These calculated values have been blurred a little, so none is exact.

System: oxygen on the nitrogen site (O_N) in orthorhombic Si2N2O (disilicon dinitride oxide) (No. 36); functional: approximate r²SCAN; metastable (-/2-) defect level above the top of the valence band: 6.24 eV.
What does approximate r²SCAN give for the metastable (-/2-) defect level above the top of the valence band of the magnesium–copper complex (Mg_Al–Cu_i) in alpha-alumina (remark: the host may rearrange around Mg_Al–Cu_i(-2); Mg_Al–Cu_i can rearrange into a lower defect)? about 6.63 eV.
Entry for Al on Zn's site next to N on O's site in InGaZnO4 (P2/m, an ordered alloy): approximate HSE metastable (3+/2+) defect level above the top of the valence band = 0.14 eV.
For reference, the approximate HSE metastable (-/2-) defect level above the top of the valence band for the phosphorus–vacancy complex (P_Si–Va_N) in β-silicon nitride (remark: P_Si–v_N can rearrange into a lower defect) is about 3.84 eV.
For the metastable (3+/2+) defect level above the top of the valence band for B on Ga's site next to a vacancy of N in wurtzite GaN (P63mc), the approximate r²SCAN value is about 0.56 eV.
Approximate HSE predicts the metastable (-/2-) defect level above the top of the valence band for the nitrogen–hydrogen complex (N_O–H_i) in ferroelectric orthorhombic hafnium oxide to be 2.93 eV.
The approximate r²SCAN result for the metastable (0/-) defect level above the top of the valence band of interstitial H in zinc-blende ZnS (F-43m) is about 1.21 eV.
The approximate PBE0 value of the metastable (+/0) defect level above the top of the valence band for substitutional zirconium on the lanthanum site (Zr_La) in A-type lanthanum oxide (remark: a level of Zr_La(0) may be missing) is about 5.01 eV.
The entry for the fluorine–vacancy complex (F_O–Va_O) in monoclinic ordered Hf0.5Zr0.5O2 (No. 7, an ordered alloy) records the approximate HSE metastable (0/-) defect level above the top of the valence band as about 5.11 eV.
Entry for the selenium–vacancy complex (Se_As–Va_As) in GaAs (gallium arsenide) (remark: Se_As–v_As can rearrange into a lower defect): approximate HSE metastable (2+/+) defect level above the top of the valence band = about -0.1 eV.
